Task: estimate the ML-r2SCAN meta-GGA result for amorphous Si55Ta36Sc9 oxide (remark: a learned potential made the glass).
Answer: formation energy -2.98 eV/atom